Please note that all values here are machine-learned estimates of the indicated method's results, not actual calculations or measurements. Some random noise has been added.

Result for In (101) on Al-terminated AlB<sub>2</sub> (0001) with 5.7e14 atoms/cm² of fluorine trapped beneath the film (remark: not checked against measurements), ML-r2SCAN level, impurity-modified work of separation: 0.6 J m-2.
Our ML-r2SCAN estimate of the work of separation (relaxed separated slabs minus the joined interface, per unit area, with the impurity on its preferred side) for Al-terminated Ti<sub>2</sub>AlC (0001) covered first with 0.31 ML of manganese and then with Co (0001) (remark: not checked against measurements) is 4.8 J m-2.
Here the relaxed separation work (lower of the values for leaving the impurity on the film or on the substrate) for the CoAl (110)/B-terminated ScB<sub>2</sub> (0001) boundary decorated with 4.7 chlorine atoms per square nanometre (remark: not checked against measurements) is given by ML-r2SCAN as 0.0 J m-2.
Q: What is the ML-r2SCAN relaxed work of adhesion for the Ga (010)/CaTiO<sub>3</sub> (001) interface with boron at 7.3 atoms per nm² (remark: not checked against measurements)? A: 0.6 J m-2.
ML-r2SCAN work of separation (relaxed, with the impurity staying on whichever surface gives the lower energy) for the Cd (0001)/LaOBr (001) stack with hydrogen at 0.17 monolayer coverage between the layers (remark: not checked against measurements): 0.2 J m-2.
ML-r2SCAN predicts the interfacial work of separation for C49-structured TiSi<sub>2</sub> (111) coated with Ag (001), with 7.8e14 fluorine atoms per square centimetre at the boundary (remark: not checked against measurements) to be 0.3 J m-2.
The short answer is that the ML-r²SCAN+rVV10 relaxed adhesion energy (work per area to split the interface, minimized over which surface keeps the impurity) for Pb (111) on MgF<sub>2</sub> (110) with carbon at 13.3 atoms per nm² between them (remark: this method failed a lab check: a work of adhesion's change between two substrates) is about 0.20 J m-2.
The relaxed adhesion energy (work per area to split the interface, minimized over which surface keeps the impurity) for an overlayer of Ir (001) on ZrSiO<sub>4</sub> (100) with manganese at a dose of 6.7e14 cm^-2 at the buried interface (remark: not checked against measurements), according to ML-r2SCAN, is 1.34 J m-2.
The short answer is that the ML-r2SCAN work of adhesion (energy per area to part the interface into relaxed surfaces, leaving the impurity where the energy is lower) for Mo (110) deposited over 9.7e14 sulfur atoms per square centimetre on NbB (111) (remark: not checked against measurements) is 1.4 J m-2.
With the ML-r2SCAN functional, the work of separation (relaxed, with the impurity staying on whichever surface gives the lower energy) for Pt (001) deposited over 12.1 carbon atoms per square nanometre on SrMoO<sub>4</sub> (112) (remark: not checked against measurements) works out to 0.36 J m-2.
The ML-r²SCAN+rVV10 result for the relaxed separation work of a layer of Nb (110) on a substrate of LiTaO<sub>3</sub> (10-10) with hydrogen at 0.83 monolayer coverage sandwiched between them (remark: this method failed a lab check: a work of adhesion's change between two substrates) is 1.3 J m-2.
Based on ML-r2SCAN, the work of separation (relaxed separated slabs minus the joined interface, per unit area, with the impurity on its preferred side) for the Au (001)/Pd<sub>2</sub>Si (11-21) junction incorporating 7.5 atoms of carbon per square nanometre (remark: not checked against measurements) is estimated at 0.75 J m-2.
If you need the relaxed work of separation for La (001) on B-terminated TiB<sub>2</sub> (0001) with a sheet density of 9.5e14 aluminum atoms per cm² between them (remark: not checked against measurements), ML-r2SCAN gives about 3.1 J m-2.
